A fitted model's guesses for possibly hypothetical materials (not simulated directly):

ML-r2SCAN predicts that NpY2Cs3Te6 (C2/m) has a predicted band gap of 1.22 eV.
ML-r2SCAN gives the (110) surface plane of potassium octahydrotriborate (KB3H8) (Cmcm) (from the bulk band edges) an ionization potential of 7.29 eV.
ML-r²SCAN+rVV10 predicts that monolayer MoTe2 on Ta2Se has a unrelaxed work of separation of 0.34 J/m².
ML-r²SCAN+rVV10 with HSE06 band edges predicts that the IrO2(110)–1L-Bi2Se3 interface (remark: this method failed a lab check) has an electron barrier of -0.23 eV.
ML-r2SCAN predicts that a Ta2Si contact on AlN(000-1) has an interface energy of 2.78 J/m².
ML-r2SCAN predicts that SnAl2La2GeO (C2/m) has a shear modulus of 37.5 GPa.
ML-r²SCAN+rVV10 with HSE06 band edges predicts that Pd(111) on Y2Si2O7(111) (thortveitite structure) has an electron barrier of 3.16 eV.
ML-r2SCAN gives Pd solute in Al at 550 K a free energy of segregation to grain boundaries of -0.38 eV.
ML-r2SCAN predicts that Ga3Zr on amorphous HfO2 with 4.5 O/nm² between them (remark: a learned potential made the glass) has a unrelaxed work of separation of 3.05 J/m².
ML-r²SCAN+rVV10 gives Al2Ra7B2S13 (Pbcn) an energy of formation of -1.86 eV per atom.
ML-r²SCAN+rVV10 gives the R-3c AlF3(10-14)/Fm-3m TiC(100) interface (remark: this method failed a lab check) a work of separation of 0.86 J/m².
ML-r2SCAN gives Hf2As (P-31m) a resistivity at 300 K of 66 μΩ cm.